Surrogate-model predictions

With estimated HSE06 hybrid DFT, we obtain for the Al-Li pair (Al_Si–Li_Si) in quartz (SiO₂) in P3₂21, No. 154 a pair binding energy (Al_Si′ + Li_Si′′′ → (Al_Si–Li_Si)′′′′, energy released on pairing) of -2.41 eV. Calculations on the F-F pair (F_Si–Fᵢ) in diamond cubic Si with estimated HSE06 hybrid DFT yield a pair binding energy (F_Si× + Fᵢ• → (F_Si–Fᵢ)•, energy released on pairing) of 2.67 eV. With ML-estimated r2SCAN meta-GGA, we obtain for Te migration by the interstitial mechanism in AlN in P63mc (wurtzite, charge 0) a migration barrier of 1.47 eV. Calculations on the Cu-O pair (Cu_Si–O_N) in sinoite (Si₂N₂O) with surrogate HSE06 hybrid DFT (remark: shallow levels aren't counted) yield a (1−/2−) double acceptor level above the valence band of 2.63 eV.